At the ML-DFT (r2SCAN) level, orthorhombic CaFeCoB₆ [Imm2, orthorhombic] shows a ρ(300 K) of 47 μΩ-cm.